A fitted model's guesses for possibly hypothetical materials (not simulated directly)

Calculations on the (110) surface of C3N4 (I-43d) with ML-r2SCAN meta-GGA yield an E_vac − E_VBM of 8.30 eV.
With ML-r2SCAN meta-GGA, we obtain for the (011) surface plane of Ba₃Sr₄Y₂Si₅ (barium strontium yttrium silicide) (P2/c) an E_vac − E_VBM of 2.47 eV.
With ML-r2SCAN meta-GGA, we obtain for the (-122) surface of Ag5Rh5Se4S6 (P1) an E_vac − E_VBM of 5.27 eV.
With ML-r2SCAN meta-GGA, we obtain for the (100) surface of Fr2RbInF6 (Fm-3m) an E_vac − E_VBM of 6.66 eV.